Surrogate-model predictions

Task: estimate the ML-predicted r2SCAN+rVV10 result for body-centered cubic Ta(110)/monoclinic TaSb2(10-1).
Answer: work of separation W_sep 2.54 J m⁻²

Q: What does ML-predicted r2SCAN+rVV10 give for the interface between Cu(001) and KMgF3(110) (cubic perovskite structure) (remark: this method failed a lab check: a work of adhesion's change between two substrates)?
A: The work of separation W_sep is 0.53 J m⁻².

Task: estimate the ML-predicted r2SCAN+rVV10 result for orthorhombic Y4C5(010)/CrB-type TaB(010).
Answer: work of separation W_sep 4.2 J m⁻²

Task: estimate the ML-predicted r2SCAN+rVV10 result for cubic CuI(110)/orthorhombic SrHfO3(001).
Answer: work of separation W_sep 0.83 J m⁻²

Task: estimate the ML-predicted r2SCAN+rVV10 result for tetragonal Hf3Si2(110)/tetragonal Pd4S(100).
Answer: work of separation W_sep 5.01 J m⁻²

Q: What does ML-predicted r2SCAN+rVV10 give for tetragonal MoSi2(110)/CaCu5-type ThIr5(11-21)?
A: The work of separation W_sep is 4.35 J m⁻².

Q: What does ML-predicted r2SCAN+rVV10 give for orthorhombic Zr3AlN(010)/tetragonal Ni3P(101)?
A: The work of separation W_sep is 4.48 J m⁻².

Task: estimate the ML-predicted r2SCAN+rVV10 result for pyrochlore Bi2Ir2O7(110)/tetragonal TiAl3(101).
Answer: work of separation W_sep 4.57 J m⁻²

Q: What does ML-predicted r2SCAN+rVV10 give for orthorhombic V3B4(001)/trigonal Sb2Te(0001)?
A: The work of separation W_sep is 2.24 J m⁻².

Task: estimate the ML-predicted r2SCAN+rVV10 result for the interface between Al(001) and BN(110) (zinc blende structure) (remark: this method failed its lab check).
Answer: work of separation W_sep 1.18 J m⁻²

Task: estimate the ML-predicted r2SCAN+rVV10 result for Cmcm TiSi2(010) on P-421m BaS3(001) (remark: this method failed a lab check: work of separation).
Answer: work of separation W_sep 2.35 J m⁻²

Task: estimate the ML-predicted r2SCAN+rVV10 result for hexagonal NiSb(0001)/cubic PrB6(111).
Answer: work of separation W_sep 2.45 J m⁻²

Q: What does ML-predicted r2SCAN+rVV10 give for Pbca HfO2(010) on P-1 HfZrO4(001) [baddeleyite (001)]?
A: The work of separation W_sep is 3.41 J m⁻².

Q: What does ML-predicted r2SCAN+rVV10 give for Pa-3 PdSb2(111) on P6/mmm MgB2(10-11)?
A: The work of separation W_sep is 2.16 J m⁻².

Task: estimate the ML-predicted r2SCAN+rVV10 result for cubic Nb3Pt(110)/ferroelectric orthorhombic HfO2(110) (remark: this method failed a lab check: work of separation).
Answer: work of separation W_sep 2.99 J m⁻²

Q: What does ML-predicted r2SCAN+rVV10 give for γ-Ni(110)/SnSe(100) (Pnma) (remark: this method failed a lab check: work of separation)?
A: The work of separation W_sep is 2.07 J m⁻².

Q: What does ML-predicted r2SCAN+rVV10 give for Pm-3m TmAu(100) on P63/mmc Ti(0001)?
A: The work of separation W_sep is 3.5 J m⁻².

Q: What does ML-predicted r2SCAN+rVV10 give for rhombohedral Ni3S2(01-12)/rhombohedral LiRhO2(10-14) (remark: this method failed a lab check: work of separation)?
A: The work of separation W_sep is 1.66 J m⁻².

Q: What does ML-predicted r2SCAN+rVV10 give for tetragonal Mo2N(100)/tetragonal FePt(001)?
A: The work of separation W_sep is 4.14 J m⁻².

Task: estimate the ML-predicted r2SCAN+rVV10 result for Cmc21 WP2(021) on Fm-3m TaC(100).
Answer: work of separation W_sep 1.48 J m⁻²

Q: What does ML-predicted r2SCAN+rVV10 give for cubic LaPd3(100)/cubic CaSe(100) (remark: this method failed a lab check: work of separation)?
A: The work of separation W_sep is 1.28 J m⁻².

Q: What does ML-predicted r2SCAN+rVV10 give for Fm-3m Al(111) on Pm-3m Ti3InN(111)?
A: The work of separation W_sep is 2.89 J m⁻².

Task: estimate the ML-predicted r2SCAN+rVV10 result for P63mc ZnO(11-20) on P21/c LaTaO4(100).
Answer: work of separation W_sep 1.07 J m⁻²

Q: What does ML-predicted r2SCAN+rVV10 give for Ca(111) on LaScO3(100) (orthorhombic perovskite structure) (remark: this method failed a lab check: a work of adhesion's change between two substrates)?
A: The work of separation W_sep is 1.27 J m⁻².